Estimates for ideal, clean interfaces

Calculations on a RuSb₂(110)/Cs₂GeF₆(110) stack with estimated r²SCAN+rVV10 yield a work of separation of 0.36 J m-2.
Calculations on a ZnGa₂O₄(110)/BeS(110) stack with estimated r²SCAN+rVV10 yield a work of separation of 1.41 J m-2.
Calculations on a LaS(100)/CuInO₂(112̄0) stack with estimated r²SCAN+rVV10 (remark: this method failed a lab check: work of separation) yield a work of separation of 2.1 J m-2.
Calculations on a NbSb₂(201̄)/trigonal SiO₂(101̄0) stack with estimated r²SCAN+rVV10 (remark: this method failed a lab check: work of separation) yield a work of separation of 1.47 J m-2.
With estimated r²SCAN+rVV10, we obtain for I-42d ZnGeP2(110) on Fm-3m CaF2(110) a work of separation of 0.74 J m-2.
Calculations on I4/mmm TiH2(112) on Pm-3m FeRh(100) with estimated r²SCAN+rVV10 yield a work of separation of 3.22 J m-2.
Calculations on Al₂SiO₅(101) (andalusite type) covered by NiAl(110) with estimated r²SCAN+rVV10 (remark: this method failed a lab check: a work of adhesion's change between two substrates) yield a work of separation of 0.86 J m-2.
Calculations on I41md NbP(101) on P4/mmm PdHg(101) with estimated r²SCAN+rVV10 yield a work of separation of 2.31 J m-2.